Values estimated by a neural network (not calculations).

ML-DFT-r2SCAN gives the (010) surface of Zr5Ir3In7 in Cmcm a work function Φ of 4.05 eV.

ML-HSE06 with spin–orbit coupling predicts that the InxGa1−xAs (x = 0.6875)–GaSb heterointerface on InP(001) (remark: this method failed a lab check) has a conduction band offset Ec(GaSb) − Ec(In0.6875Ga0.3125As) of 0.97 eV.

ML-HSE06 with spin–orbit coupling predicts that InAs0.375P0.625/AlAs0.6875Sb0.3125 on InP(001) (remark: this method failed a lab check) has a valence band offset Ev(InAs0.375P0.625) − Ev(AlAs0.6875Sb0.3125) of -0.10 eV.

ML-DFT-r2SCAN predicts that neutral V_Sb in La4CuSb7Ir5 in P6_3mc (μ_Sb at the Sb-rich limit) has a defect formation energy of 2.08 eV.

ML-r²SCAN+rVV10 predicts that Y(0001)/ML WSSe (S side down) has an unrelaxed work of adhesion of 2.24 J m-2.

ML-r²SCAN with HSE06 band edges gives a LuSi contact on diamond(111) (remark: this method failed a lab check) an n-type SBH of 4.19 eV.

ML-r²SCAN+rVV10 predicts that the (101) LiTe2PSO6 surface in C2 has an E_vac − E_VBM of 6.21 eV.

ML-DFT-r2SCAN gives Pd8As2P in C2/m a plasma energy ħω_p of 3.84 eV.